Estimated by a model fitted to DFT

ML-estimated HSE06 predicts that the Sb-Sb pair (Sb_{Zn}–Sb_{Zn}) in wurtzite ZnO (remark: shallow levels aren't counted) has a (+4/+3) CTL below the CBM of 1.43 eV.
ML-HSE06 predicts that As on Zr's site next to S on O's site in HfZrO4 (Pc) (an ordered alloy) (remark: shallow levels aren't counted) has a (+5/+3) CTL below the CBM of 4.08 eV.
surrogate HSE06 predicts that the Na-vacancy pair (Na_{i}–V_{C}) in 4H-SiC (remark: shallow levels aren't counted) has a (0/-1) CTL below the CBM of 1 eV.
estimated HSE06 gives Re on Zr's site next to interstitial N in monoclinic ZrO2 (P21/c) (remark: shallow levels aren't counted) a (0/-1) CTL below the CBM of 1.65 eV.
ML-estimated HSE06 gives the Cr-Si pair (Cr_{i}–Si_{Te}) in ZnTe (F-43m) (remark: shallow levels aren't counted) a (0/-1) CTL below the CBM of 1.32 eV.
surrogate HSE06 gives the Fe-C pair (Fe_{i}–C_{O}) in cubic In2O3 (remark: shallow levels aren't counted) a (+6/+4) CTL below the CBM of 1.41 eV.
ML-HSE06 gives the N-Mn pair (N_{Al}–Mn_{Al}) in wurtzite AlN (remark: shallow levels aren't counted) a (+2/+1) CTL below the CBM of 4.51 eV.
estimated HSE06 gives the Sc-Ni pair (Sc_{Cu}–Ni_{Cu}) in cuprite Cu2O (remark: shallow levels aren't counted) a (0/-1) CTL below the CBM of 0.04 eV.
ML-estimated HSE06 predicts that the Li-P pair (Li_{i}–P_{C}) in diamond (C) (remark: shallow levels aren't counted) has a (+2/0) CTL below the CBM of 2.45 eV.
ML-HSE06 gives the K-C pair (K_{Si}–C_{Si}) in alpha-quartz SiO2 (P3221) (remark: shallow levels aren't counted) a (-1/-2) CTL below the CBM of 4.42 eV.
ML-estimated HSE06 gives the vacancy-In pair (V_{In}–In_{Ga}) in InGaZnO4 (P2/m) (ordered alloy) (remark: shallow levels aren't counted) a (0/-2) CTL below the CBM of 1.58 eV.
estimated HSE06 predicts that Al on Hf's site next to Lu on Hf's site in HfO2 (Pca21) (remark: shallow levels aren't counted) has a (0/-2) CTL below the CBM of 4.64 eV.